YRuIrGe2 [I-4m2] by ML-DFT-r2SCAN -> interband imaginary permittivity ε″ at 2 eV 14.8
La2PtAg3 [R-3m] by ML-DFT-r2SCAN -> interband imaginary permittivity ε″ at 2 eV 11.3
V2GaSn4Mo7 [Cmmm] by ML-DFT-r2SCAN -> interband imaginary permittivity ε″ at 2 eV 27.6
La6P3OSe2 [C2/m] by ML-r2SCAN+rVV10 -> interband imaginary permittivity ε″ at 2 eV 1.25